# Values estimated by a neural network for materials that may not exist (not first-principles results)

We ran ML-DFT (PBEsol) on Zr2Mn21V14Ge3 (space group P4/mbm, No. 127) and found that its intrinsic resistivity at 300 K is 63 μΩ-cm. When LiHfTiC2 (space group P-421m, No. 113) is calculated with ML-r2SCAN meta-GGA, the intrinsic resistivity at 300 K is 22.0 μΩ-cm. When Hf2Si (space group R-3m, No. 166) is calculated with ML-r2SCAN meta-GGA, the intrinsic resistivity at 300 K is 29.3 μΩ-cm. When Sc2NiSi2 (space group C2/m) is calculated with ML-r2SCAN meta-GGA, the intrinsic resistivity at 300 K is 47 μΩ-cm. When Y8Zn2Ga (space group C2/m, No. 12) is calculated with ML-r2SCAN meta-GGA, the intrinsic resistivity at 300 K is 156 μΩ-cm. We ran ML-PBEsol + spin-orbit coupling on Bi2Au (space group Cmcm) and found that its intrinsic resistivity at 300 K is 35.3 μΩ-cm. When Na4UPu3S8 (space group R-3m) is calculated with ML-PBEsol + spin-orbit coupling, the intrinsic resistivity at 300 K is 115 μΩ-cm. When TmMg (space group Cmcm) is calculated with ML-r2SCAN meta-GGA, the intrinsic resistivity at 300 K is 38.2 μΩ-cm. When MgTa7O12 (space group R3, No. 146) is calculated with ML-r2SCAN meta-GGA, the intrinsic resistivity at 300 K is 146 μΩ-cm. When Nb6Mo2Ga (space group P-3m1) is calculated with ML-r2SCAN meta-GGA, the intrinsic resistivity at 300 K is 42.9 μΩ-cm. When Ta9V9Fe2Co6Si10 (space group P-62m) is calculated with ML-r2SCAN meta-GGA, the intrinsic resistivity at 300 K is 139 μΩ-cm. When LaNiIn2 (space group C2/m, No. 12) is calculated with ML-r2SCAN meta-GGA, the intrinsic resistivity at 300 K is 56 μΩ-cm. When YZn2 (space group Imma) is calculated with ML-r2SCAN meta-GGA, the intrinsic resistivity at 300 K is 35.3 μΩ-cm. When HfPd3 (space group P63/mmc) is calculated with ML-r2SCAN meta-GGA, the intrinsic resistivity at 300 K is 14.3 μΩ-cm. We ran ML-r2SCAN meta-GGA on Tm2Ru2In (space group P4/mbm, No. 127) and found that its intrinsic resistivity at 300 K is 55 μΩ-cm. We ran ML-r2SCAN meta-GGA on AcMgSi (space group Pnma, No. 62) and found that its intrinsic resistivity at 300 K is 91 μΩ-cm. When MnRh3 (space group Pm-3m, No. 221) is calculated with ML-DFT (PBEsol), the intrinsic resistivity at 300 K is 20.7 μΩ-cm. When MgNi3B2 (space group Cccm) is calculated with ML-PBEsol + spin-orbit coupling, the intrinsic resistivity at 300 K is 26.4 μΩ-cm. We ran ML-DFT (PBEsol) on Ag2P3 (space group P63/mmc, No. 194) and found that its intrinsic resistivity at 300 K is 27.8 μΩ-cm. We ran ML-DFT (PBEsol) on Sr2PdAs2 (space group C2/m) and found that its intrinsic resistivity at 300 K is 82 μΩ-cm. We ran ML-DFT (PBEsol) on Ti3Mn10Ge3 (space group P-31m, No. 162) and found that its intrinsic resistivity at 300 K is 151 μΩ-cm. When Y3TeSeS2 (space group C2/m, No. 12) is calculated with ML-r2SCAN meta-GGA, the intrinsic resistivity at 300 K is 52 μΩ-cm. We ran ML-r2SCAN meta-GGA on Fe3Sn4 (space group R-3m, No. 166) and found that its intrinsic resistivity at 300 K is 31.8 μΩ-cm. We ran ML-r2SCAN meta-GGA on YCoGa5 (space group P4/mmm, No. 123) and found that its intrinsic resistivity at 300 K is 13.8 μΩ-cm. When MgPd2Zn (space group P1) is calculated with ML-r2SCAN meta-GGA, the intrinsic resistivity at 300 K is 6.1 μΩ-cm. We ran ML-PBEsol + spin-orbit coupling on V12Si3As (space group Pmmm) and found that its intrinsic resistivity at 300 K is 111 μΩ-cm. We ran ML-r2SCAN meta-GGA on LaNiSn (space group Cm) and found that its intrinsic resistivity at 300 K is 113 μΩ-cm. We ran ML-r2SCAN meta-GGA on HfNbB4 (space group Immm, No. 71) and found that its intrinsic resistivity at 300 K is 7.8 μΩ-cm. We ran ML-r2SCAN meta-GGA on NSb (space group P63/mmc, No. 194) and found that its intrinsic resistivity at 300 K is 37.1 μΩ-cm. When NbIn3 (space group Pmmn, No. 59) is calculated with ML-r2SCAN meta-GGA, the intrinsic resistivity at 300 K is 43.4 μΩ-cm. We ran ML-r2SCAN meta-GGA on La2Si3Sn3BRh (space group P2/c) and found that its intrinsic resistivity at 300 K is 42.2 μΩ-cm. We ran ML-r2SCAN meta-GGA on La2Ni3Ge5 (space group Ibam, No. 72) and found that its intrinsic resistivity at 300 K is 36.9 μΩ-cm.